Surrogate-model predictions

cubic YNiBi(100) covered by orthorhombic Na2PtO2(001) by surrogate r²SCAN+rVV10 → work of separation 1.17 J/m²
hexagonal hafnium(0001) covered by tetragonal tungsten disilicide (001) by surrogate r²SCAN+rVV10 → work of separation 4.48 J/m²
cubic praseodymium dihydride (110) covered by cubic V3Ge(100) by surrogate r²SCAN+rVV10 → work of separation 2.08 J/m²
orthorhombic molybdenum trioxide (100) covered by orthorhombic scandium monosilicide (010) by surrogate r²SCAN+rVV10 (remark: this method failed a lab check: work of separation) → work of separation 2.58 J/m²